Compound & Space group & Theory & B_0 [GPa] \\
\hline
tetragonal AuPtLaSi₂ & P4/nmm & ML-r²SCAN & 136 \\
tetragonal Pd₈Ir₂Co₅ & I4/m & ML-r²SCAN & 201 \\
hexagonal Ti₄SiSnN₂ & P6̄m2 & ML-r²SCAN & 171 \\
trigonal AlLi₃S₂ & P3̄m1 & ML-r²SCAN & 41.8 \\
tetragonal Rh₁₂Ga₁₆Al₃Y₃ & P4/mmm & ML-r²SCAN & 150 \\
tetragonal SbCdPF & P4/nmm & ML-r²SCAN & 53 \\
orthorhombic PbMg₂F₆ & Pnma & ML-r2SCAN+rVV10 & 81 \\
Ti3GaO & Pm-3m & ML-r²SCAN & 159 \\